A fitted model's guesses for materials that may not exist (not simulated directly).

Mg4Sc2NiIrO12 (space group R3) by ML-r²SCAN+U -> estimated E_gap 0.3 eV
CdS0.5625Se0.4375/CdS0.0625Se0.9375 interface, (001) orientation, at the in-plane lattice constant of Zn0.125Cd0.875Se by ML-HSE06 + SOC (remark: this method failed a lab check) -> conduction band offset (CdS0.0625Se0.9375 relative to CdS0.5625Se0.4375) -0.1 eV
Al8Sb7P (space group F-43m), Al vacancy by ML-HSE06 hybrid DFT (remark: further charges may be stable) -> (+1/0) thermodynamic transition level above the valence band edge 0.3 eV
SnCdSbP (space group Cc), Pt-on-Cd substitution by ML-HSE06 hybrid DFT (remark: further charges may be stable) -> (+1/0) thermodynamic transition level above the valence band edge 0.2 eV
AgCo2InTe6 (space group P1), (01-1) surface by ML-r²SCAN+rVV10 -> surface energy 0.5 J/m²
a-P–Nb–Al–O (15.5 at.% P, 11.7 at.% Nb, 2 at.% Al and 70.8 at.% O) by ML-r²SCAN+rVV10 (remark: a learned potential made the glass) -> modulus of elasticity in tension 57 GPa
RhCrO4 (space group I41md) by ML-r²SCAN+U+rVV10 -> estimated E_gap 0.0 eV
Ta3Sn/AlN (10-10) by ML-r²SCAN with HSE06 band edges (remark: this method failed a lab check) -> Φ_Bn 2.6 eV
ZnCd4Te5 (space group R3m) by ML-G0W0 with spin-orbit coupling -> estimated E_gap 1.5 eV
Ag4Mn3Gd3LaCa (space group P-62m) by ML-DFT (PBEsol) -> electron-phonon resistivity at 300 K 94 μΩ·cm
InPO4 (space group Cmcm), Cu-on-In substitution by ML-HSE06 hybrid DFT (remark: further charges may be stable) -> (0/-1) thermodynamic transition level above the valence band edge 1.6 eV
Nb2MgCa2Se3O14 (space group R-3) by ML-r²SCANh -> static dielectric constant ε_0 14